Machine-learning estimates for real and hypothetical materials (not calculations):

## tetragonal SrZnAsF [P4/nmm, tetragonal], Na on the Sr site (NaSr)
ML-HSE06 results
remark: further charges may be stable
trap level E_t − E_v (0/−): 0.03 eV

## amorphous yttrium tellurium silicon titanium oxide (Te/(Y+Te+Si+Ti) = 0.37, Si/(Y+Te+Si+Ti) = 0.11, Ti/(Y+Te+Si+Ti) = 0.05)
ML-r2SCAN results
remark: a learned potential made the glass
formation energy E_f: -2.72 eV per atom

## Ca6CuF16 [Pm]
ML-r2SCAN+U results
effective hole mass: 10.2 m0

## monoclinic BaAs3 [P2_1/c, monoclinic], (010) slab
ML-r2SCAN+rVV10 results
γ_surf: 0.67 J/m²

## rhombohedral ZnCdGa4O8 [R3c, rhombohedral], at 300 K
ML-r2SCAN+rVV10 results
isotopically pure lattice thermal conductivity: 7.2 W/m-K

## hexagonal CdTe (cadmium telluride) [P6_3mc, hexagonal], C on the Te site (CTe)
ML-r2SCAN+rVV10 with HSE06 band edges results
remark: further charges may be stable
trap level E_t − E_v (0/−): 0.48 eV

## monoclinic GaFe4Ru2Al5 [P2/m, monoclinic]
ML-r2SCAN results
shear modulus: 94 GPa

## orthorhombic Zr2Al3Si3PdRh [Pmm2, orthorhombic]
ML-r2SCAN results
plasma energy ħω_p: 3.36 eV